## Zn(10-10)/single-layer PdS2 junction
ML-r2SCAN+rVV10 results
unrelaxed work of separation: 0.44 J/m²

## AuF6Rh [R-3, no. 148]
ML-r2SCAN results
bulk modulus: 43.1 GPa

## Er on top of InGaAs2(110)
ML-r2SCAN results
interface energy: -3.52 J/m²

## cubic antiperovskite Sr3BiN(110)/orthorhombic SrGd2O4(001) heterojunction, coincidence cell 2
ML-r2SCAN+rVV10 with HSE06 band edges results
remark: 4f levels left out
valence offset (film less substrate): 3.97 eV

## (201) B2OTi4 surface [C2/m, no. 12]
ML-r2SCAN results
work function: 3.80 eV

## trirutile ZnSb2O6(101) on cubic Xe(111), coincidence cell 2
ML-r2SCAN+rVV10 results
remark: this method failed a lab check
work of separation: 0.20 J/m²

## Sr8AuTe2 [C2/m]
ML-r2SCAN results
estimated band gap: 0.00 eV

## MgTe/In0.5Al0.5As0.5P0.5 interface (substrate: InAs(001))
ML-HSE06 + SOC results
remark: this method failed a lab check
hole barrier from the first layer into the second: -0.51 eV